Formula; Space group; Case; Theory; Remark; Result
CaAl2O4; P21/m; Li on Ca's site, in the growth that favours it most; ML-r2SCAN with HSE06 band edges; further charges may be stable; formation energy with Fermi level in mid gap -0.02 eV
amorphous B39Zr31Nb30 oxide; -; -; ML-r2SCAN with HSE06's shift; "a learned potential made the glass; this method failed a lab check"; estimated Tauc gap 4.47 eV